Output of a DFT surrogate (not simulated directly)

When CuTi on amorphous HfO2 with 2 O/nm² between them is calculated with ML-r2SCAN (remark: a learned potential made the glass), the rigid work of separation is 3.66 J/m2.

When Cu2Ni2O5 (P2/c, monoclinic) is calculated with ML-r2SCAN+U, the valence-band hole effective mass is 2.95 m_e.